Estimates, from a fitted model

For each compound: ML-estimated highest phonon frequency [cm^-1]; ML-estimated thermal conductivity λ [W m⁻¹ K⁻¹]
O8Rb3Ru (space group I-42m): 922 1.2
CaMg0.88Fe0.12SiO4: 970 2.9
GdCr3B2.8Tm1.2O12: 1193 4.6
Mg3Rb2S4Te4: 363 0.9
Cs2Bi4S7: 294 0.57
GeN: 772 51
Sr0.5Ba1.5NaIO6: 725 1.4
BaO5Se2: 866 1.4
SbZr3: 242 7.3
BaSe3Ta: 246 2.8
Al3Ca2Li3O13Sb2: 805 2.9
In4K14O13: 530 2.0
Cl6O27Rh4: 1234 3.0
Y2Te2.85Se0.15: 194 1.1
Zn2CrPb2O9: 860 1.9
Ag4Ba6Cu7O24W3: 778 1.2
AgBaSb2: 152 6.4
K2N2Rh: 978 3.6
C2Li2Ti: 913 24
Ba5HP3: 574 1.0
Ti0.2Zr0.8H1.96: 1436 21
LaS2Tl: 238 1.2
Ba2O6SSr: 997 1.6
As3MgSiY: 408 2.9